Machine-learning estimates, not calculations

## monoclinic HfO2 in P21/c, Y on Hf's site next to a vacancy of Hf
estimated HSE06 results
complex binding energy (Y(Hf)⁻¹ + V(Hf)⁺¹ ⇌ (Y(Hf)–V(Hf))⁰, energy cost of separating the pair): 0.67 eV

## diamond cubic Si in Fd-3m, interstitial Fe next to interstitial O
ML-predicted HSE06 results
complex binding energy (Fe(i)⁺¹ + O(i)⁰ ⇌ (Fe(i)–O(i))⁺¹, energy cost of separating the pair): 0.44 eV